1. Ru contact on diamond (110): ML-r2SCAN meta-GGA interface energy 4.3 J/m^2
2. Y2C contact on Si (100), with Mg segregated at the interface: ML-r2SCAN meta-GGA interface energy -0.3 J/m^2
3. Na contact on CdS (10-10): ML-r2SCAN meta-GGA interface energy -2.5 J/m^2
4. Mg5Ga2 contact on β-Ga2O3 (-201): ML-r2SCAN meta-GGA interface energy -2.6 J/m^2
5. ZrVSi on GaAs(110): ML-r2SCAN meta-GGA interface energy 0.3 J/m^2
6. PtZn contact on AlGaAs2 (001): ML-r2SCAN meta-GGA interface energy 0.7 J/m^2
7. SrGe contact on 4H-SiC (0001): ML-r2SCAN meta-GGA interface energy 1.9 J/m^2
8. ZrSi contact on GaN (10-10): ML-r2SCAN meta-GGA interface energy 1.0 J/m^2